Estimates for ideal, clean interfaces

1. tetragonal Nb5Se4(100)/cubic K2Te(110): ML-estimated r2SCAN+rVV10 (remark: this method failed a lab check: work of separation) work of separation 0.44 J/m²
2. cubic Cu(111)/tetragonal TaP(103): ML-estimated r2SCAN+rVV10 work of separation 2.91 J/m²
3. orthorhombic SrSn(010)/hexagonal Ti2InN(0001): ML-estimated r2SCAN+rVV10 work of separation 1.76 J/m²
4. Pm-3m HfRu(110) on Aem2 Bi2TeO5(100): ML-estimated r2SCAN+rVV10 (remark: this method failed a lab check: work of separation) work of separation 2.69 J/m²
5. Pmmn Cu3Al(100) on P63/mmc La(0001): ML-estimated r2SCAN+rVV10 work of separation 2.59 J/m²
6. tetragonal Fe2B(101)/cubic Au(100): ML-estimated r2SCAN+rVV10 work of separation 2.9 J/m²
7. cubic LaZn(110)/cubic Cu(100): ML-estimated r2SCAN+rVV10 work of separation 2.61 J/m²
8. cubic Cu(111)/orthorhombic AuSn4(110): ML-estimated r2SCAN+rVV10 work of separation 2.09 J/m²
9. cubic Ca(110)/rhombohedral MoS2(0001): ML-estimated r2SCAN+rVV10 (remark: this method failed a lab check: work of separation) work of separation 1.22 J/m²
10. trigonal Ag2F(10-10)/trigonal PdTe2(0001): ML-estimated r2SCAN+rVV10 work of separation 0.89 J/m²
11. I4/mcm Ni2B(101) on Cmcm YGe(001): ML-estimated r2SCAN+rVV10 work of separation 3.02 J/m²
12. hexagonal AlN(0001)A/rhombohedral B6P(0001): ML-estimated r2SCAN+rVV10 work of separation 5.23 J/m²